Machine-learning estimates, not calculations

We ran ML-predicted HSE06 hybrid DFT on a pair made of an interstitial C atom and substitutional Te on the O site (C_i–Te_O) in ferroelectric orthorhombic HfO2 (remark: shallow levels aren't counted) and found that its (4+/0) thermodynamic transition level above the valence band edge is 3.11 eV. When a pair made of substitutional Nb on the Zr site and substitutional As on the O site (Nb_Zr–As_O) in m-ZrO2 is calculated with ML-HSE06 hybrid DFT, the pairing energy for (As_O-Nb_Zr)•••••••• from As_O••••••• + Nb_Zr• (isolated defects minus complex) is -0.73 eV. When a pair made of an interstitial Fe atom and substitutional Be on the Si site (Fe_i–Be_Si) in 4H-SiC is calculated with surrogate HSE06 hybrid DFT, the pairing energy for EF at midgap (isolated defects minus complex) is 2.12 eV.